Compound & Method & Result \\
\hline
SiO2 (101) (I-42d)/ScAlO3 (110) stack & ML-r2SCAN+rVV10 with HSE06 band edges & valence band step from ScAlO3 to SiO2 -1.02 eV \\
cubic CdSe (110)/GaP (110) stack, fit 2 & ML-r2SCAN+rVV10 with HSE06 band edges & valence band step from GaP to CdSe -0.52 eV \\
P-3m1 ZrS2(0001) on Cmc21 Si2N2O(010) & ML-r2SCAN+rVV10 with HSE06 band edges & valence band step from Si2N2O to ZrS2 0.28 eV \\
RuAs2 (001)/orthorhombic CsPbBr3 (010) stack & ML-r2SCAN+rVV10 with HSE06 band edges & valence band step from CsPbBr3 to RuAs2 0.31 eV \\
RbI (100)/CsICl2 (11-20) stack & ML-r2SCAN+rVV10 with HSE06 band edges & valence band step from CsICl2 to RbI 0.54 eV \\
BeSiN2 (010)/ZnGeN2 (010) stack & ML-r2SCAN+rVV10 with HSE06 band edges & valence band step from ZnGeN2 to BeSiN2 -0.76 eV \\
Fm-3m LiCl(100) on P63mc AlN(11-20) & ML-r2SCAN+rVV10 with HSE06 band edges & valence band step from AlN to LiCl -1.93 eV \\
RbLuO2 (10-14)/Ga2AsP (100) [zincblende (110)] stack & ML-r2SCAN+rVV10 with HSE06 band edges & valence band step from Ga2AsP to RbLuO2 -1.78 eV \\